Read every value below as a machine-learned estimate of what the stated method would give, not as a calculation or measurement. Some random noise has been added.

The table lists the surrogate HSE06 incremental binding energy (separate cluster and interstitial minus the combined complex, all neutral) for an interstitial chlorine atom attached to a vacancy decorated with two Ge on adjacent substitutional sites in diamond cubic Si (Fd3̄m) as 3.8 eV.
For a complex of one vacancy and one Bi and three B on adjoining lattice sites in diamond-cubic Ge (Fd3̄m) (remark: all defects neutral), we find the surrogate HSE06 total cluster binding energy to be 2.32 eV.
Modelling Si containing the tantalum interstitial attached to the dopant-decorated vacancy Zn2V with surrogate HSE06, one finds that the neutral-interstitial binding energy is 2.62 eV.
Using surrogate HSE06, we find that the binding energy Eb (neutral pair from neutral constituents, energy released on pairing) for the Co–Y complex (Co_{i}–Y_{Si}) in zincblende Si0.5Ge0.5 (ordered mixed crystal) is 2.23 eV.
We report the surrogate HSE06 pairing energy (isolated defects minus complex) for neutral pair from neutral constituents for the In_Ge–Zrᵢ pair in α-germanium as 1.4 eV.
We consider the complex formed when the Ag_i defect joins a vacant site bordered by four Ga in substitutional positions in diamond-cubic germanium (Fd3̄m) (remark: all defects neutral), for which the surrogate HSE06 interstitial trapping energy is 3.50 eV.
[surrogate HSE06] The E_b (neutral pair from neutral constituents, energy cost of separating the pair) for N on a lattice site neighboring Ti on a lattice site in diamond cubic Si is 2.3 eV.
